Approximate values: calculated results with some random noise added.

[approximate PBE0] The complex binding energy (positive means attraction) for Ca_Al^{1-} + Ca_Al^{0} ⇌ (Ca_Al-Ca_Al)^{1-} for the calcium-calcium pair (Ca_Al–Ca_Al) in aluminum nitride is 0.33 eV.
For C on O's site next to Sr on Zr's site in monoclinic ZrO2 (P21/c) (remark: C_O–Sr_Zr(+4) is lower with its parts further apart; the host may rearrange around C_O–Sr_Zr(+4); C_O–Sr_Zr(+4) may not be converged; C_O(+6) may not be converged), the approximate HSE06 hybrid DFT complex binding energy (positive means attraction) for C_O^{6+} + Sr_Zr^{2-} ⇌ (C_O-Sr_Zr)^{4+} is 2.8 eV.
Note that the approximate HSE06 + SOC VBO (first layer relative to the second layer) for the GaAs1−xPx (x = 0.5)/InxAl1−xP (x = 0.125) interface, coherently strained to (001)-oriented GaP is about 0.64 eV.
Our approximate r2SCAN meta-GGA estimate of the unrelaxed work of adhesion for Zn3V/SiO2 (remark: a learned potential made the glass) is 0.37 J m-2.
Q: What is the approximate r2SCAN meta-GGA metastable donor level (1+/0) above Ev for interstitial H in ZrSiO4 (I41/amd)? A: about 4.99 eV.
For reference, the approximate HSE06 + SOC CBO (second layer relative to the first layer) for CdS/Hg0.625Cd0.375S on InP(110) is about -0.63 eV.
Here the donor level (1+/0) above Ev for the tin-iron pair (Sn_Si–Fe_i) in silicon is given by approximate HSE06 hybrid DFT as 0.75 eV.
